Estimates, from a fitted model

Columns: ML-estimated enthalpy of formation [eV/atom]; ML-estimated mean atomic volume [Å³ per atom]
TbBrO (P4/nmm, no. 129): -3.27, 20.0
Nb$_{3}$CdGa$_{5}$O$_{16}$: -2.42, 11.56
CaC2F4: -2.37, 13.47
ZrMg2: -0.08, 22.5
LiCeF$_{4}$: -4.02, 12.97
Ga(BS$_{2}$)$_{3}$: -0.61, 19.75
dithallium triselenide: -0.23, 28.1
Zn3SeO6 (P21/c): -1.45, 12.31
Cs3H6As: -0.32, 23.4
CaGd$_{2}$Ge$_{3}$C$_{4}$: -0.34, 16.30
Na3LiN4O12: -0.99, 12.03
Na$_{4}$O$_{6}$: -1.07, 12.95
Bi12.5Y4.2ReO21.8: -1.86, 16.31
Yb$_{5}$Sn$_{4}$: -0.75, 28.2
NaAs: -0.40, 24.3
Eu$_{5}$Sn$_{3}$: -0.82, 33.5